1. RhSiP4 in P2/m: ML-r²SCAN+rVV10 Re(ε) at 633 nm 14
2. La₃InSe₆ in P2₁2₁2, calculated at 300 K: ML-r²SCAN+rVV10 frequency at which the normalised accumulated lattice thermal conductivity reaches 50% 35 1/cm
3. Au₃Pb₅ in P4/mmm: ML-r²SCAN lowest plasmon excitation energy 11 eV
4. AgBTeSe in Cc: ML-r²SCAN+rVV10 shear sound velocity 1.9 km/s
5. Ni₆AgAs in P4/mmm: ML-r²SCAN minimum unscreened ħω_p over polarizations 3.6 eV
6. MgRhAuSn in P4mm: ML-r²SCAN vl 3.8 km/s
7. YGaCO in Cm: ML-r²SCAN largest electromechanical coupling k_t² 4.4 %
8. Cu₂BAlSeS₃ in P1: ML-r²SCAN binding energy of the hole polaron 25 meV